Rough figures, taken from calculations and perturbed at random.

According to approximate DFT (r2SCAN), the energy relative to the main interface site (in place of Si, in the first atomic layer of Si0.75Ge0.25) for Pb replacing Ge or Si at the interface between Si0.75Ge0.25 and the Si(001) substrate (areal density 1.69 × 10¹⁴ cm⁻²) (remark: the alloy is an ordered stand-in) equals 0.1 eV.
When migration of the Cr_Ag–V_Ag pair in fcc silver is treated with approximate DFT (r2SCAN), the vacancy formation energy is 0.69 eV.
The approximate r²SCAN+rVV10 with HSE06 band edges data give the electron barrier from the lower sheet into the upper for 1L-HfS2/1L-WSi2N4 as -1.78 eV.
Within approximate hybrid DFT (HSE06), the transition level above valence band (+2/+1) for the vacancy-Hf pair (V_Al–Hf_Al) in rhombohedral lanthanum aluminate (#167) (remark: the host may rearrange around Hf_Al–v_Al(+2); the host may rearrange around Hf_Al–v_Al(+1)) comes to about 0.46 eV.
For the Zr-Si pair (Zr_Sc–Si_Sc) in cubic scandium oxide (#206), the approximate hybrid DFT (HSE06) binding energy (positive if they attract) (Si_Sc(-1) + Zr_Sc(0) → Si_Sc–Zr_Sc(-1)) is about 0.29 eV.
Note that the approximate r²SCAN+rVV10 with HSE06 band edges conduction offset (film less substrate) for CsH(100) (Fm-3m) covered by LuNbO4(110) (C2/c) is about 0.18 eV.
This section concerns the H-vacancy pair (H_i–V_Ti) in anatase titanium dioxide (remark: the host may rearrange around v_Ti–H_i(0); the host may rearrange around v_Ti(0)), whose binding energy (positive if they attract) (between neutral defects) in approximate hybrid DFT (HSE06) is 2.66 eV.
For the unrelaxed work of separation of AgSr on amorphous Al2O3 (remark: a learned potential made the glass), approximate DFT (r2SCAN) yields about 2.4 J/m².
Using approximate hybrid DFT (HSE06), we find that the binding energy (positive if they attract) (Fermi level at the conduction band's bottom) for the Y-Si pair (Y_Ge–Si_Ge) in alpha-quartz germanium dioxide (remark: Si_Ge–Y_Ge can rearrange into a lower defect; Y_Ge can rearrange into a lower defect) is about 0.16 eV.
The approximate DFT (r2SCAN) number for the free energy of segregation to grain boundaries of the Pt host with Cu solute at T = 500 K is about -0.10 eV.
The entry for 1L-MgBr2/1L-MoSi2N4 records the approximate r²SCAN+rVV10 with HSE06 band edges electron barrier from the lower sheet into the upper as 1.7 eV.
The predicted migration barrier (within the (1 0 0) plane) for In migration by the interstitial mechanism in HfO2 (P21/c, monoclinic, charge +1), using approximate DFT (r2SCAN), is about 2.0 eV.
Modelling lead occupying germanium or silicon sites at the interface of silicon grown on (001)-oriented Si0.75Ge0.25 (areal density 1.66 × 10¹⁴ cm⁻²) (remark: the alloy is an ordered stand-in) with approximate hybrid DFT (HSE06), one finds that the segregation energy (from the interior of Si) is about -0.08 eV.
If you need the valence offset (film less substrate) for InTaO4(110) (P2/c) covered by ZrO2(100) (P4_2/nmc), approximate r²SCAN+rVV10 with HSE06 band edges gives about 0.37 eV.
The approximate hybrid DFT (HSE06) prediction for the transition level below conduction band (+3/+1) of the vacancy-C pair (V_N–C_Si) in beta-silicon nitride (#176) (remark: C_Si–v_N can rearrange into a lower defect) is 5.09 eV.
Within approximate hybrid DFT (HSE06), the transition level above valence band (+1/0) for Ta on W's site next to a vacancy of W in 2H-WSe2 (P63/mmc) (remark: at or just beyond a band edge in HSE06) comes to -0.65 eV.
